Estimates, from a fitted model

Q: What is the ML-estimated bandgap of orthorhombic Gd2Se5Sn (Pbam)?
A: 1.18 electronvolts.

Q: What is the ML-estimated Debye θ of Sn0.2Pb0.8S2?
A: 200 K.

Q: What is the ML-estimated room-temperature resistivity of Nd0.6Ba0.4MnO3?
A: 320 μΩ-cm.

Q: What is the ML-estimated shear modulus μ of NbZn?
A: 79 GPa.

Q: What is the ML-estimated bandgap of orthorhombic Tb4Se0.06S2.94O4 (Amm2)?
A: 1.90 electronvolts.

Q: What is the ML-estimated bulk modulus of TbSO10?
A: 30.7 GPa.

Q: What is the ML-estimated a-axis lattice constant of hexagonal Pb3Rh5Sm (P6_3/m)?
A: 7.97 Å.

Q: What is the ML-estimated bandgap of orthorhombic BiGd4InS9 (Aea2)?
A: 1.99 electronvolts.

Q: What is the ML-estimated bandgap of As3K6OTa?
A: 2.04 electronvolts.

Q: What is the ML-estimated average atomic volume of TaSe1.18Te0.82?
A: 24.4 Å³.

Q: What is the ML-estimated Debye θ of Ni0.98Cu0.02?
A: 447 K.

Q: What is the ML-estimated bandgap of monoclinic Nd0.2Y0.8SiAgS4 (P2_1/c)?
A: 2.63 electronvolts.

Q: What is the ML-estimated static dielectric constant of GeO6PbTi?
A: 31.9.

Q: What is the ML-estimated room-temperature resistivity of Cu1.11Zn0.855Ba0.045As0.99?
A: 63 μΩ-cm.

Q: What is the ML-estimated average atomic volume of H2O23S2Sn6Zn4?
A: 12.27 Å³.

Q: What is the ML-estimated formation enthalpy of Ge4Sr3?
A: -0.61 eV/atom.